SiGe3 with a Si0.8Al0.2O1.9 overlayer / ML-r²SCAN with hybrid band edges (remark: a learned potential made the glass; this method failed a lab check) / electron injection barrier 3.87 eV
SiGe with an Al0.9Zn0.1O1.45 overlayer / ML-r²SCAN with hybrid band edges (remark: a learned potential made the glass; this method failed a lab check) / electron injection barrier 1.78 eV
amorphous Si0.7Hf0.3O2 on monolayer MoTe2 / ML-r²SCAN with hybrid band edges (remark: a learned potential made the glass; this method failed a lab check) / electron injection barrier 2.16 eV
GaN with a Nb0.9B0.1O2.4 overlayer / ML-r²SCAN with hybrid band edges (remark: a learned potential made the glass; this method failed a lab check) / electron injection barrier 0.77 eV
amorphous B0.9P0.1O1.6 on 4H-SiC / ML-r²SCAN with hybrid band edges (remark: a learned potential made the glass; this method failed a lab check) / electron injection barrier 3.98 eV
amorphous Hf0.8Al0.2O1.9 on Si / ML-r²SCAN with hybrid band edges, after melting in r²SCAN (remark: this method failed a lab check) / electron injection barrier 1.56 eV
Si with a Ho0.7Sn0.3O1.2N0.3 overlayer / ML-r²SCAN with hybrid band edges (remark: a learned potential made the glass; this method failed a lab check; 4f levels left out) / electron injection barrier 0.51 eV
GaN with a Hf0.4Ti0.6O2 overlayer / ML-r²SCAN with hybrid band edges (remark: a learned potential made the glass; this method failed a lab check) / electron injection barrier 0.90 eV
4H-SiC with an Al0.9Sn0.1O1.55 overlayer / ML-r²SCAN with hybrid band edges (remark: a learned potential made the glass; this method failed a lab check) / electron injection barrier 0.07 eV
GaN with a Sc0.7Zr0.3ON0.43 overlayer / ML-r²SCAN with hybrid band edges (remark: a learned potential made the glass; this method failed a lab check) / electron injection barrier 0.96 eV
GaN with a Ti0.8Si0.2O1.45N0.36 overlayer / ML-r²SCAN with hybrid band edges (remark: a learned potential made the glass; this method failed a lab check) / electron injection barrier 0.63 eV
SiGe with a Sc0.9Lu0.1O1.5 overlayer / ML-r²SCAN with hybrid band edges (remark: a learned potential made the glass; this method failed a lab check) / electron injection barrier 2.08 eV
GaAs with a Ta0.8Si0.2O2.4 overlayer / ML-r²SCAN with hybrid band edges (remark: a learned potential made the glass; this method failed a lab check) / electron injection barrier 1.24 eV
amorphous Sc0.7B0.3S1.5 on monolayer WS2 / ML-r²SCAN with hybrid band edges (remark: a learned potential made the glass; this method failed a lab check) / electron injection barrier 1.00 eV
single-layer MoS2 with a Ga2Hf2O7 overlayer / ML-r²SCAN with hybrid band edges (remark: a learned potential made the glass; this method failed a lab check) / electron injection barrier 1.48 eV
amorphous Al0.8B0.2O0.6N0.6 on 4H-SiC / ML-r²SCAN with hybrid band edges (remark: a learned potential made the glass; this method failed a lab check) / electron injection barrier 0.87 eV
InGaP2 with a Sr0.7P0.3O1.45 overlayer / ML-r²SCAN with hybrid band edges (remark: a learned potential made the glass; this method failed a lab check) / electron injection barrier 2.24 eV
Ga2AsP with a Pt0.9Ta0.1O1.76N0.2 overlayer / ML-r²SCAN with hybrid band edges (remark: a learned potential made the glass; this method failed a lab check) / electron injection barrier 0.57 eV
amorphous La0.8Si0.2O1.6 on AlGaAs2 / ML-r²SCAN with hybrid band edges (remark: a learned potential made the glass; this method failed a lab check) / electron injection barrier 1.66 eV
InGaAs2 with a Ba0.5Zr0.5O1.29N0.14 overlayer / ML-r²SCAN with hybrid band edges, after melting in r²SCAN (remark: this method failed a lab check) / electron injection barrier 2.40 eV
single-layer WS2 with an Al0.6Zn0.4O1.3 overlayer / ML-r²SCAN with hybrid band edges (remark: a learned potential made the glass; this method failed a lab check) / electron injection barrier 1.25 eV
GaN with a DyTaO4 overlayer / ML-r²SCAN with hybrid band edges (remark: a learned potential made the glass; this method failed a lab check; 4f levels left out) / electron injection barrier 1.61 eV
amorphous AlBiO3 on InGaAs2 / ML-r²SCAN with hybrid band edges (remark: a learned potential made the glass; this method failed a lab check) / electron injection barrier 1.65 eV
single-layer MoTe2 with a Pr0.9Zr0.1O1.55 overlayer / ML-r²SCAN with hybrid band edges (remark: a learned potential made the glass; this method failed a lab check; 4f levels left out) / electron injection barrier 2.98 eV